Neural-network predictions (not first-principles results)

When the Ag(100)/1L ZrS$_3$ contact is calculated with ML-r2SCAN+rVV10 with HSE06 band edges (remark: this method failed a lab check), the Schottky barrier Φ$_n$ is 0.1 eV. We ran ML-r2SCAN+rVV10 with HSE06 band edges on the TiSe$_2$/1L ZrS$_2$ contact (remark: this method failed a lab check) and found that its Schottky barrier Φ$_n$ is 0.5 eV. When the HfTe$_2$/1L ZrSe$_2$ contact is calculated with ML-r2SCAN+rVV10 with HSE06 band edges (remark: this method failed a lab check), the Schottky barrier Φ$_n$ is 0.2 eV. We ran ML-r2SCAN+rVV10 with HSE06 band edges on the Ni(100)/1L WSi$_2$N$_4$ contact (remark: this method failed a lab check) and found that its Schottky barrier Φ$_n$ is 0.4 eV. When the 1T-TaSe$_2$/1L phosphorene contact is calculated with ML-r2SCAN+rVV10 with HSE06 band edges (remark: this method failed a lab check), the Schottky barrier Φ$_n$ is 1.1 eV. We ran ML-r2SCAN+rVV10 with HSE06 band edges on monolayer HfSe2 on Mo(111) (remark: this method failed a lab check) and found that its Schottky barrier Φ$_n$ is 0.2 eV. We ran ML-r2SCAN+rVV10 with HSE06 band edges on monolayer BiOCl on Sn(101) (remark: this method failed a lab check) and found that its Schottky barrier Φ$_n$ is -0.2 eV. When monolayer WSi2N4 on AuIn2(111) is calculated with ML-r2SCAN+rVV10 with HSE06 band edges (remark: this method failed a lab check), the Schottky barrier Φ$_n$ is 0.9 eV. When the Ru(11-20)/1L WSSe (S side down) contact is calculated with ML-r2SCAN+rVV10 with HSE06 band edges (remark: this method failed a lab check), the Schottky barrier Φ$_n$ is 0.8 eV. When monolayer WSi2N4 on Sn(100) is calculated with ML-r2SCAN+rVV10 with HSE06 band edges (remark: this method failed a lab check), the Schottky barrier Φ$_n$ is 1.1 eV. When monolayer PtS2 on Os(10-10) is calculated with ML-r2SCAN+rVV10 with HSE06 band edges (remark: this method failed a lab check), the Schottky barrier Φ$_n$ is 1.5 eV. When the NbC(100)/1L MoSi$_2$N$_4$ contact is calculated with ML-r2SCAN+rVV10 with HSE06 band edges (remark: this method failed a lab check), the Schottky barrier Φ$_n$ is 0.0 eV. We ran ML-r2SCAN+rVV10 with HSE06 band edges on the Re(0001)/1L BiOBr contact (remark: this method failed a lab check) and found that its Schottky barrier Φ$_n$ is -0.5 eV. We ran ML-r2SCAN+rVV10 with HSE06 band edges on the Sb(01-12)/1L SnSe contact (remark: this method failed a lab check) and found that its Schottky barrier Φ$_n$ is 0.9 eV. We ran ML-r2SCAN+rVV10 with HSE06 band edges on monolayer MoSSe (S side down) on Cu3Au(111) (remark: this method failed a lab check) and found that its Schottky barrier Φ$_n$ is 0.4 eV.